A fitted model's guesses.

Compound & Theory & Interfacial energy σ [J m-2] \\
\hline
PtSn on O-terminated diamond(001) & ML-r²SCAN & -0.94 \\